Approximate values from a learned model for materials that may not exist (not simulated directly)

| Crystal | Theory | Shortest interatomic distance across the interface [angstrom] |
|---|---|---|
| Nb4AlC3(0001) deposited on rhombohedral BaTiO3(11-20) | ML-r2SCAN+rVV10 | 2.05 |